# Predictions of a model fitted to DFT for known or invented materials (not simulated directly)

an ML model of a dielectric-dependent hybrid+SOC predicts that the NaNbₓSb₁₋ₓO₃ (x = 0.75)/NaₓAg₁₋ₓSbO₃ (x = 0.5) heterojunction grown on LaAl₀.₇₅Sc₀.₂₅O₃(001) (remark: this method failed a lab check) has a valence-band offset (NaNb₀.₇₅Sb₀.₂₅O₃ minus Na₀.₅Ag₀.₅SbO₃) of -1.1 eV.

an ML model of a dielectric-dependent hybrid+SOC gives the SrₓCa₁₋ₓZrO₃ (x = 0.5)/BiScO₃ heterojunction grown on KTaO₃(001) (remark: this method failed a lab check) a valence-band offset (Sr₀.₅Ca₀.₅ZrO₃ minus BiScO₃) of -1.4 eV.

an ML model of a dielectric-dependent hybrid+SOC gives β-Al0.5In0.25Ga1.25O3/β-AlGaO3 on β-Al1.5Ga0.5O3(010) (remark: this method failed a lab check) a valence-band offset (β-Al₀.₅In₀.₂₅Ga₁.₂₅O₃ minus β-AlGaO₃) of 0.2 eV.

an ML model of a dielectric-dependent hybrid+SOC predicts that the β-AlₓIn₁₋ₓGaO₃ (x = 0.75)/β-(AlₓGa₁₋ₓ)₂O₃ (x = 0.375) heterojunction grown on β-In₀.₂₅Ga₁.₇₅O₃(001) (remark: this method failed a lab check) has a valence-band offset (β-Al₀.₇₅In₀.₂₅GaO₃ minus β-Al₀.₇₅Ga₁.₂₅O₃) of 0.0 eV.

an ML model of a dielectric-dependent hybrid+SOC gives the BaₓPb₁₋ₓHfO₃ (x = 0.5)/PbZrₓTi₁₋ₓO₃ (x = 0.25) heterojunction grown on LaInO₃(001) (remark: this method failed a lab check) a valence-band offset (Ba₀.₅Pb₀.₅HfO₃ minus PbZr₀.₂₅Ti₀.₇₅O₃) of -0.4 eV.

an ML model of a dielectric-dependent hybrid+SOC predicts that the β-(AlₓGa₁₋ₓ)₂O₃ (x = 0.625)/β-Al₁.₂₅In₀.₅Ga₀.₂₅O₃ heterojunction grown on β-Ga₂O₃(001) (remark: this method failed a lab check) has a valence-band offset (β-Al₁.₂₅Ga₀.₇₅O₃ minus β-Al₁.₂₅In₀.₅Ga₀.₂₅O₃) of -0.1 eV.

an ML model of a dielectric-dependent hybrid+SOC gives the CaHfO₃/KTaₓNb₁₋ₓO₃ (x = 0.25) heterojunction grown on Ba₀.₅Pb₀.₅SnO₃(001) (remark: this method failed a lab check) a valence-band offset (CaHfO₃ minus KTa₀.₂₅Nb₀.₇₅O₃) of -0.6 eV.

an ML model of a dielectric-dependent hybrid+SOC gives β-Al0.25In0.25Ga1.5O3/β-Al1.25Ga0.75O3 on β-Ga2O3(010) (remark: this method failed a lab check) a valence-band offset (β-Al₀.₂₅In₀.₂₅Ga₁.₅O₃ minus β-Al₁.₂₅Ga₀.₇₅O₃) of 0.1 eV.

an ML model of a dielectric-dependent hybrid+SOC gives CaZr0.75Ti0.25O3/CaSnO3 on La0.5Bi0.5In0.5Lu0.5O3(001) (remark: this method failed a lab check) a valence-band offset (CaZr₀.₇₅Ti₀.₂₅O₃ minus CaSnO₃) of 0.4 eV.

an ML model of a dielectric-dependent hybrid+SOC predicts that β-Al0.25In0.25Ga1.5O3/β-In0.5Ga1.5O3 on β-Al1.5Ga0.5O3(−201) (remark: this method failed a lab check) has a valence-band offset (β-Al₀.₂₅In₀.₂₅Ga₁.₅O₃ minus β-In₀.₅Ga₁.₅O₃) of -0.2 eV.

an ML model of a dielectric-dependent hybrid+SOC gives LaAlO3/BiYO3 on SrTiO3(001) (remark: this method failed a lab check) a valence-band offset (LaAlO₃ minus BiYO₃) of -1.2 eV.

an ML model of a dielectric-dependent hybrid+SOC gives the BaHfₓGe₁₋ₓO₃ (x = 0.5)/PbZrₓTi₁₋ₓO₃ (x = 0.25) heterojunction grown on Ba₀.₅Pb₀.₅Sn₀.₅Ti₀.₅O₃(001) (remark: this method failed a lab check) a valence-band offset (BaHf₀.₅Ge₀.₅O₃ minus PbZr₀.₂₅Ti₀.₇₅O₃) of -1.2 eV.

an ML model of a dielectric-dependent hybrid+SOC gives the PbHfₓTi₁₋ₓO₃ (x = 0.75)/BaSnO₃ heterojunction grown on KTaO₃(001) (remark: this method failed a lab check) a valence-band offset (PbHf₀.₇₅Ti₀.₂₅O₃ minus BaSnO₃) of 1.5 eV.

an ML model of a dielectric-dependent hybrid+SOC gives the PbHfO₃/SrₓCa₁₋ₓSnO₃ (x = 0.5) heterojunction grown on Sr₀.₅Pb₀.₅HfO₃(001) (remark: this method failed a lab check) a valence-band offset (PbHfO₃ minus Sr₀.₅Ca₀.₅SnO₃) of 1.4 eV.

an ML model of a dielectric-dependent hybrid+SOC gives the PbZrₓTi₁₋ₓO₃ (x = 0.5)/SrZrO₃ heterojunction grown on LaAl₀.₇₅Lu₀.₂₅O₃(001) (remark: this method failed a lab check) a valence-band offset (PbZr₀.₅Ti₀.₅O₃ minus SrZrO₃) of 1.4 eV.

an ML model of a dielectric-dependent hybrid+SOC gives the PbHfO₃/KNbO₃ heterojunction grown on LaInO₃(001) (remark: this method failed a lab check) a valence-band offset (PbHfO₃ minus KNbO₃) of 0.5 eV.